Estimated by a model fitted to DFT

{"formula": "hexagonal Ta4AlC3(0001) grown on hexagonal LaSeF(10-14)", "xc": "estimated r²SCAN+rVV10", "remark": "this method failed a lab check: work of separation", "W_sep [J/m^2]": 1.65}